Estimated by a model fitted to DFT

1. monoclinic HfO2 (P21/c), B substituting for Hf as a nearest neighbour of Cu substituting for Hf: estimated HSE06 (remark: shallow levels aren't counted) ε(-1/-2) measured down from the conduction band edge 4.19 eV
2. 4H-SiC, Si replacing a C atom next to a K_i interstitial: ML-predicted HSE06 energy gain upon Si_C(0) + K_i(+1) → Si_C–K_i(+1) 0.26 eV
3. wurtzite GaN, Ni atom at an interstitial site in the +1 charge state: ML-predicted r2SCAN rate-limiting migration barrier 0.79 eV
4. α-Al2O3, Li_Al substitution next to a Ti atom occupying an Al site: ML-estimated HSE06 (remark: shallow levels aren't counted) transition level above valence band (0/-1) 1.02 eV
5. diamond cubic Si (Fd-3m), Co_i defect as a nearest neighbour of a vacant Si site: ML-predicted HSE06 pair binding energy at total charge +1 1.15 eV